* Zr3S [Pnma]: ML-r2SCAN interband ε2 at 0.75 eV 49.5
* Eu4Nb3AsO12 [Im-3m, no. 229]: ML-r²SCAN+U interband ε2 at 0.75 eV 3.27
* Cr8Co [R-3]: ML-r2SCAN interband ε2 at 0.75 eV 25.9
* Ti6SnAs2 [P-62m, no. 189]: ML-r2SCAN interband ε2 at 0.75 eV 50.2